Output of a DFT surrogate (not first-principles results):

Within ML-DFT (r2SCAN), the SiO2–crystalline HfWN2 interface (remark: a learned potential made the glass; this method failed a lab check) is found to have an effective work function of 4.56 eV.
Within ML-DFT (r2SCAN), the HfO2–Al3Pb interface (remark: a learned potential made the glass; this method failed a lab check) is found to have an effective work function of 3.50 eV.
Within ML-DFT (r2SCAN), the ZrO2–crystalline Ti3W interface (remark: a learned potential made the glass; this method failed a lab check) is found to have an effective work function of 3.62 eV.
the Al2O3–Pt3Tc interface, with 4.5 O/nm² at the interface was studied in ML-DFT (r2SCAN) (remark: a learned potential made the glass; this method failed a lab check), where its effective work function equals 5.94 eV.
Within ML-DFT (r2SCAN), the HfSiO4–crystalline WC interface, with 2 O/nm² at the interface (remark: a learned potential made the glass; this method failed a lab check) is found to have an effective work function of 5.17 eV.
TiTa on amorphous HfO2 was studied in ML-DFT (r2SCAN) (remark: a learned potential made the glass; this method failed a lab check), where its effective work function equals 3.63 eV.
Within ML-DFT (r2SCAN), Sr3Ba on amorphous HfO2 with 2 O/nm² between them (remark: a learned potential made the glass; this method failed a lab check) is found to have an effective work function of 3.28 eV.
the ZrO2–Zr3W interface was studied in ML-DFT (r2SCAN) (remark: a learned potential made the glass; this method failed a lab check), where its effective work function equals 3.71 eV.
the HfO2–crystalline MoAlN2 interface, with 4.5 O/nm² at the interface was studied in ML-DFT (r2SCAN) (remark: a learned potential made the glass; this method failed a lab check), where its effective work function equals 4.69 eV.
Within ML-DFT (r2SCAN), the ZrO2–crystalline Ti3Ru interface (remark: a learned potential made the glass; this method failed a lab check) is found to have an effective work function of 3.62 eV.
crystalline V3HfN4 on amorphous Al2O3 was studied in ML-DFT (r2SCAN) (remark: a learned potential made the glass; this method failed a lab check), where its effective work function equals 3.48 eV.
Within ML-DFT (r2SCAN), the Al2O3–crystalline MoZrC2 interface, with 4.5 O/nm² at the interface (remark: a learned potential made the glass; this method failed a lab check) is found to have an effective work function of 4.10 eV.